Surrogate-model predictions for known or invented materials (not simulated directly)

With ML-r2SCAN+U, we obtain for Sr2Fe3Sb(AsO4)6 (R3) a mean sound velocity vm of 3.4 km/s.

With ML-r2SCAN, we obtain for hexagonal Ta₂W₃Rh (P6₃/mmc) a total solar absorptance of an opaque surface of 38 %.